Surrogate-model predictions

With estimated r²SCAN+rVV10, we obtain for the LaSe(100) (Fm-3m)/Hf2Si(101) (I4/mcm) interface a W_sep of 1.81 J/m^2.
Calculations on the MoSi2(001) (I4/mmm)/KMgF3(100) (Pm-3m) interface with estimated r²SCAN+rVV10 (remark: this method failed a lab check: work of separation) yield a W_sep of 0.52 J/m^2.
Calculations on P63/mmc LiNbO2(0001) on P4/mbm KAlF4(102) with estimated r²SCAN+rVV10 yield a W_sep of 0.66 J/m^2.
Calculations on the CoGe(001) (C2/m)/TiAl3(001) (I4/mmm) interface with estimated r²SCAN+rVV10 yield a W_sep of 4.32 J/m^2.